Estimated by a model fitted to DFT

Rh(111) on V-ended SrVO3(001) (cubic perovskite structure) by ML-r2SCAN+rVV10 (remark: this method has passed no lab check, and failed one on pairs that react) -> work of separation 1.85 J/m2
CsCl-type NdCd(100) deposited on cubic TaN(100) by ML-r2SCAN+rVV10 -> work of separation 2 J/m2
rhombohedral Ti<sub>5</sub>Al<sub>2</sub>C<sub>3</sub>(0001) deposited on tetragonal Ba<sub>2</sub>OTe(001) by ML-r2SCAN+rVV10 (remark: this method failed a lab check: work of separation) -> work of separation 1 J/m2
L12 CuAu<sub>3</sub>(100) deposited on cubic BaNbO<sub>3</sub>(100) by ML-r2SCAN+rVV10 -> work of separation 1.76 J/m2
Cmc21 Si2N2O(110) on P42/nmc HfO2(001) by ML-r2SCAN+rVV10 -> work of separation 2.8 J/m2
tetragonal BaNb<sub>7</sub>O<sub>9</sub>(001) deposited on cubic GaSb(100) by ML-r2SCAN+rVV10 (remark: this method failed a lab check: work of separation) -> work of separation 1.12 J/m2
R-3m PtCoO2(01-12) on Pnnm FeSe2(101) by ML-r2SCAN+rVV10 (remark: this method failed a lab check: work of separation) -> work of separation 1.29 J/m2
hexagonal Ti(10-10) deposited on orthorhombic Ba<sub>2</sub>ZnAs<sub>2</sub>(010) by ML-r2SCAN+rVV10 (remark: this method failed a lab check: work of separation) -> work of separation 1.44 J/m2
orthorhombic Si<sub>2</sub>N<sub>2</sub>O(110) deposited on cubic Ca<sub>3</sub>SnO(110) by ML-r2SCAN+rVV10 -> work of separation 2.09 J/m2
α-Ti<sub>2</sub>Se(010) deposited on tetragonal FePd(101) by ML-r2SCAN+rVV10 -> work of separation 2.96 J/m2
Pnma ZrPtGe(100) on P4/mmm PdHg(101) by ML-r2SCAN+rVV10 -> work of separation 3.07 J/m2
tetragonal Ir<sub>3</sub>Si(001) deposited on body-centered tetragonal In(001) by ML-r2SCAN+rVV10 -> work of separation 3.28 J/m2
rhombohedral CsGeI<sub>3</sub>(11-20) deposited on cubic PbSe(110) by ML-r2SCAN+rVV10 -> work of separation 0.29 J/m2
CoAl(110) on a LiCl(110) (rock salt structure) substrate by ML-r2SCAN+rVV10 (remark: this method failed a lab check: a work of adhesion's change between two substrates) -> work of separation 0.38 J/m2
TiO<sub>2</sub>(100) [P4<sub>2</sub>/mnm] deposited on cubic NaCl(100) by ML-r2SCAN+rVV10 -> work of separation 0.21 J/m2
CsCl-type SmRh(111) deposited on cubic LaCd(111) by ML-r2SCAN+rVV10 -> work of separation 2.81 J/m2
hexagonal TaSi<sub>2</sub>(0001) deposited on perovskite Ti<sub>3</sub>AlC(100) by ML-r2SCAN+rVV10 -> work of separation 4.13 J/m2
R-3m Ba3Nb2O8(01-12) on Pnma LaScO3(001) by ML-r2SCAN+rVV10 -> work of separation 1.34 J/m2
Pm-3m AuZn(111) on Pm-3m Cu3Au(110) by ML-r2SCAN+rVV10 -> work of separation 2.84 J/m2
monoclinic LuNbO<sub>4</sub>(010) deposited on trigonal CaZn<sub>2</sub>P<sub>2</sub>(0001) by ML-r2SCAN+rVV10 -> work of separation 0.6 J/m2
tetragonal PtS(100) deposited on cubic GaSb(110) by ML-r2SCAN+rVV10 -> work of separation 1.25 J/m2
rhombohedral SrCN<sub>2</sub>(01-12) deposited on hexagonal CaP(10-10) by ML-r2SCAN+rVV10 -> work of separation 0.94 J/m2
R-3m NaYS2(0001) on Cmcm TlI(111) by ML-r2SCAN+rVV10 -> work of separation 0.5 J/m2
L12 NbIr<sub>3</sub>(100) deposited on B<sub>27</sub>-TiB(001) by ML-r2SCAN+rVV10 -> work of separation 5.55 J/m2
Immm V3B4(110) on Fm-3m Pt(100) by ML-r2SCAN+rVV10 -> work of separation 4.84 J/m2
tetragonal Ni<sub>3</sub>P(110) deposited on cubic RuAl(111) by ML-r2SCAN+rVV10 -> work of separation 3.87 J/m2
hexagonal TiB<sub>2</sub>(0001) deposited on orthorhombic CaTiO<sub>3</sub>(001) by ML-r2SCAN+rVV10 (remark: this method failed a lab check: work of separation) -> work of separation 2.92 J/m2
cubic ZrRh<sub>3</sub>(111) deposited on trigonal Sc<sub>2</sub>C(10-10) by ML-r2SCAN+rVV10 -> work of separation 3.01 J/m2
P6/mmm ZrB2(10-11) on P63/mmc Ti(10-10) by ML-r2SCAN+rVV10 -> work of separation 4.29 J/m2
fcc Au(111) deposited on perovskite CaSnO<sub>3</sub>(001) by ML-r2SCAN+rVV10 (remark: this method failed a lab check: work of separation) -> work of separation 1 J/m2
rhombohedral NiS(02-21) deposited on CsCl-type YbPd(111) by ML-r2SCAN+rVV10 -> work of separation 2.29 J/m2
cubic Ir(111) deposited on trigonal TiTe<sub>2</sub>(0001) by ML-r2SCAN+rVV10 -> work of separation 1.64 J/m2